These calculated values have been blurred a little, so none is exact

compound  symmetry  system  method  remark  result
HfO2  P21/c  S migration by the interstitial mechanism, monoclinic, charge -2  approximate HSE06  r2SCAN's barrier changed by +0.62 eV from the smaller supercell to the larger, so it may not be converged in the cell's size; The r2SCAN search in 240 sites also met a path whose top is at only about 1.2 eV  migration barrier (within the (1 0 0) plane) 2.06 eV
zincite (ZnO)  -  Ag on Zn's site next to Na on Zn's site  approximate HSE06  -  location of ε(-1/-2) above the valence band edge 2.09 eV
rutile TiO2  -  Ga atom occupying a Ti site beside Al on the Ti site  approximate HSE06  sensitive to the host's soft mode; the host may rearrange around Al_Ti–Ga_Ti(+1)  ε(+1/0) referenced to the valence band edge 0.52 eV
In0.5Ga0.5As, with In and Ga in alternate (001) planes (the real alloy is mostly random)  -  nearest-neighbor pair of Te substituting for As and substitutional Be on the Ga sublattice  approximate HSE06  -  charge-neutral pair binding energy 1.04 eV
wurtzite GaN  P63mc  complex of a silicon atom occupying a gallium site and a V_Ga vacancy  approximate HSE06  -  binding energy (positive if they attract) (Si_Ga(+1) + v_Ga(-1) → Si_Ga–v_Ga(0)) 0.73 eV
α-quartz GeO2  P3121  Al occupying one Ge site immediately neighbouring the O vacancy  approximate HSE06  -  reaction energy gain for Al_Ge(-1) + v_O(0) → Al_Ge–v_O(-1) -0.36 eV
SiGe, ordered as zinc blende (the real alloy is random)  -  P_Si-Sb_Si complex  approximate HSE06  at or just beyond a band edge in HSE06  position of the +1/0 level above the VBM 1.12 eV
Hf0.5Zr0.5O2 in hafnia's polar orthorhombic form, with Hf and Zr in alternate (001) planes  -  Al atom occupying a Zr site paired with Ga substituting for Hf  approximate HSE06  the host may rearrange around Al_Zr–Ga_Hf(0)  neutral binding energy 1.04 eV
rhombohedral LaAlO3  -  magnesium substituting for aluminum paired with magnesium on the aluminum site  approximate HSE06  the host may rearrange around Mg_Al–Mg_Al(+1)  energy gain upon Mg_Al(0) + Mg_Al(+1) → Mg_Al–Mg_Al(+1) 0.45 eV
diamond cubic Si  Fd-3m  first-neighbour pair formed by a single Mn interstitial and the Ga_Si substitutional defect  approximate HSE06  -  binding energy associated with Ga_Si(-1) + Mn_i(+1) → Ga_Si–Mn_i(0) 0.17 eV
Ru  -  Pd_Ru with a neighbouring V_Ru, hcp  approximate r2SCAN  -  kinetic barrier to long-range diffusion (in all three dimensions) 2.37 eV
ZrO2  -  diffusing Ga interstitials with charge +3, monoclinic  approximate HSE06  -  kinetic barrier to long-range diffusion (within the (1 0 0) plane) 2.75 eV
zinc-blende InP  -  Au interstitial carrying total charge +1  approximate r2SCAN  -  diffusion barrier (in all three dimensions) 0.33 eV
α-quartz SiO2  P3221  K interstitial next to C occupying one Si site  approximate HSE06  the host may rearrange around C_Si–K_i(-1)  location of ε(0/-1) above the valence band edge 5.94 eV
Sc2O3  Ia-3  0 state of Ar interstitial, bixbyite  approximate r2SCAN  -  diffusion barrier (in all three dimensions) 2.49 eV
YOF  R-3m  Ni interstitial, q = 0, rhombohedral  approximate r2SCAN  -  migration barrier (within the (0 0 1) plane) 0.62 eV
CdTe  F-43m  F_int^-1, zinc-blende  approximate HSE06  -  kinetic barrier to long-range diffusion (in all three dimensions) 0.98 eV
fluorite CaF2  -  Na in place of one Ca atom paired with interstitial H  approximate HSE06  -  +1/0 level, VBM-referenced 0.98 eV
bixbyite In2O3  Ia-3  complex of a C_O substitution and W in place of one In atom  approximate HSE06  the host may rearrange around C_O–W_In(+8); C_O–W_In(+8) may not be converged; C_O(+6) may not be converged; a level of C_O–W_In may be missing  binding energy with the Fermi level at the host's own trapped hole's level -6.43 eV
cubic diamond (C)  -  B_C substitutional defect with a vacancy left by a missing C atom as its nearest neighbour  approximate HSE06  -  complex binding energy for total charge -1 1.77 eV
monoclinic Ga2O3  -  Ge_Ga substitutional defect paired with substitutional N on the O site at nearest-neighbour distance  approximate HSE06  -  binding energy (positive if they attract) (Ge_Ga(+1) + N_O(+1) → Ge_Ga–N_O(+2)) -0.67 eV
4H-SiC  -  Ge occupying one Si site with Al occupying one Si site as its nearest neighbour  approximate HSE06  -  binding energy (positive if they attract) (between neutral defects) 0.23 eV
bulk 2H-MoS2  -  missing sulfur atom beside tungsten replacing a molybdenum atom  approximate HSE06  -  binding energy evaluated at mid-gap 0.2 eV
Au  Fm-3m  He in interstitial configuration, fcc  approximate r2SCAN  The final single points moved r2SCAN's barrier by -0.08 eV, so it depends on the k-points, or on which electronic state a run finds  energy barrier for diffusion (excluding formation) (in all three dimensions) 0.51 eV